A fitted model's guesses for possibly hypothetical materials (not first-principles results)

Calculations on Co2GaMn (Fm-3m) with ML-r2SCAN yield an estimated Eg of 0.00 eV.

Calculations on S3SbTl3 (R3m) with ML-r2SCAN yield an estimated Eg of 1.64 eV.

Calculations on DyF4K (P4/mmm) with ML-r2SCAN+rVV10 (remark: 4f levels left out) yield an estimated Eg of 7.43 eV.

With ML-r2SCAN, we obtain for AuFe4GaTi2 (P4/mmm) an estimated Eg of 0.00 eV.